Estimated by a model fitted to DFT

Within ML-predicted HSE06, a C–W defect pair (C_O–W_Hf) in hafnium oxide (HfO2) [No. 29] is found to have a pair binding energy (neutral pair from neutral constituents, positive = bound) of 3.14 eV.
A S–Sb defect pair (S_O–Sb_La) in rhombohedral perovskite lanthanum aluminate was studied in estimated HSE06 (remark: shallow levels aren't counted), where its transition level (0/+2) above Ev equals 3.17 eV.